Machine-learning estimates for known or invented materials (not calculations):

[ML-r²SCAN+rVV10 with HSE06 band edges] orthorhombic ScSi(010)/monoclinic Bi₂Se₃O₁₀(100) (remark: this method failed a lab check): electron barrier = 1.11 eV
[ML-r²SCAN+rVV10 with HSE06 band edges] tetragonal Zr₅Te₄(110)/rhombohedral Sb₂Te₂Se(0001) (remark: this method failed a lab check): electron barrier = -0.37 eV